Estimated by a model fitted to DFT

[surrogate r2SCAN+rVV10] cubic ScAl3(111) on top of cubic Ca(111): work of separation W_sep = 1.66 J/m^2
[surrogate r2SCAN+rVV10] I4/mcm Hf2Ge(112) on P6/mmm TiB2(0001): work of separation W_sep = 5.08 J/m^2
[surrogate r2SCAN+rVV10] body-centered cubic W(111) on top of rhombohedral MoB2(10-14): work of separation W_sep = 4.34 J/m^2
[surrogate r2SCAN+rVV10] Pm-3m LuMg(110) on Fm-3m K2Pt(111) (remark: this method failed a lab check: work of separation): work of separation W_sep = 1.69 J/m^2
[surrogate r2SCAN+rVV10] tetragonal NbAs(001) on top of bct In(001): work of separation W_sep = 2.76 J/m^2
[surrogate r2SCAN+rVV10] P63/mmc AuSn(0001) on Pm-3m ErMg(110): work of separation W_sep = 2.87 J/m^2
[surrogate r2SCAN+rVV10] body-centered cubic Na(110) on top of cubic Ti2C(111): work of separation W_sep = 1.34 J/m^2
[surrogate r2SCAN+rVV10] Cmc21 Ge2ON2(110) on I41/a CaWO4(001): work of separation W_sep = 1.53 J/m^2
[surrogate r2SCAN+rVV10] trigonal BaMg2As2(10-11) on top of cubic LuNiSb(100): work of separation W_sep = 1.17 J/m^2
[surrogate r2SCAN+rVV10] face-centered cubic Pd(100) on top of monoclinic Ni3Sn4(100): work of separation W_sep = 3.49 J/m^2
[surrogate r2SCAN+rVV10] Be(0001) on W2C(101) (ζ-Fe2N structure) (remark: this method has passed no lab check, and failed one on pairs that react): work of separation W_sep = 3.6 J/m^2
[surrogate r2SCAN+rVV10] Fm-3m Co(100) on Fm-3m Pt(111): work of separation W_sep = 5.07 J/m^2